# Values estimated by a neural network for possibly hypothetical materials (not first-principles results)

Q: What does ML-GGA-PBEsol give for GaMg₁₄Zr (Amm2, no. 38)?
A: The resistivity ρ at 300 K is 24.2 μΩ·cm.

Q: What does ML-r²SCAN give for Ca2Hf9Ta3Pt2 (Pmmn)?
A: The incompressibility is 87 GPa.